Estimated by a model fitted to DFT

* Cu2GeS3(010) on CaI2(0001): ML-predicted r2SCAN+rVV10 work of separation 0.2 J/m²
* Ti3O(10-10) on ZrMo2(111): ML-predicted r2SCAN+rVV10 work of separation 4.5 J/m²
* Ti3B4(001) on Cu2ZnSiS4(110): ML-predicted r2SCAN+rVV10 (remark: this method failed a lab check: work of separation) work of separation 1.8 J/m²
* P6/mmm YbSi2(11-20) on P63/mmc Tc(10-10): ML-predicted r2SCAN+rVV10 work of separation 3.6 J/m²
* Cmcm ScGe(001) on I4/mmm WSi2(001): ML-predicted r2SCAN+rVV10 work of separation 2.4 J/m²
* CuAu(001) on RuP2(010): ML-predicted r2SCAN+rVV10 (remark: this method failed a lab check: work of separation) work of separation 2.7 J/m²
* C2/m Ni3Sn4(100) on R-3m HgIn(01-12): ML-predicted r2SCAN+rVV10 work of separation 2.1 J/m²
* YB12(110) on HfO2(010) (Pbca): ML-predicted r2SCAN+rVV10 (remark: this method failed a lab check: work of separation) work of separation 2.7 J/m²
* Ti8C5(01-15) on CaTi2O4(010): ML-predicted r2SCAN+rVV10 work of separation 3.4 J/m²
* P63/mcm Zr5Ge3(0001) on Fm-3m PbS(111): ML-predicted r2SCAN+rVV10 (remark: this method failed a lab check: work of separation) work of separation 2.3 J/m²
* Re(0001) on Nb3Pt(100): ML-predicted r2SCAN+rVV10 work of separation 5 J/m²
* Sm(0001) on TiO2(101) (I4_1/amd): ML-predicted r2SCAN+rVV10 (remark: this method failed a lab check: work of separation) work of separation 2.5 J/m²
* Pnma IrSi(101) on I4/mmm Ba2ZrO4(001): ML-predicted r2SCAN+rVV10 (remark: this method failed a lab check: work of separation) work of separation 1.5 J/m²
* MoO3(100) on cubic GaN(110): ML-predicted r2SCAN+rVV10 work of separation 0.4 J/m²
* Pmmn TaNi3(001) on P-3m1 Ta2C(01-11): ML-predicted r2SCAN+rVV10 work of separation 4.1 J/m²
* MgMoN2(0001) on Ag2SeO4(001): ML-predicted r2SCAN+rVV10 work of separation 1.8 J/m²
* Ti2AlC(0001) on BaAg5(0001): ML-predicted r2SCAN+rVV10 work of separation 3.1 J/m²
* La(001)/Si-ended RuSi(111) (caesium chloride structure) interface: ML-predicted r2SCAN+rVV10 (remark: this method has passed no lab check, and failed one on pairs that react) work of separation 3.5 J/m²
* YH2(110) on CdP2(100): ML-predicted r2SCAN+rVV10 (remark: this method failed a lab check: work of separation) work of separation 1.4 J/m²
* GeSe(100) on NbRuSb(110): ML-predicted r2SCAN+rVV10 work of separation 1.3 J/m²
* Os(0001)/W2C(111) (ζ-Fe2N structure) interface: ML-predicted r2SCAN+rVV10 (remark: this method has passed no lab check, and failed one on pairs that react) work of separation 4.4 J/m²
* V(110) on TaSe3(001): ML-predicted r2SCAN+rVV10 work of separation 3 J/m²
* C2/c Ta6S(001) on P63/mmc BN(0001): ML-predicted r2SCAN+rVV10 (remark: this method failed a lab check: work of separation) work of separation 0.6 J/m²
* Cr(100) on DyH2(110): ML-predicted r2SCAN+rVV10 work of separation 1.9 J/m²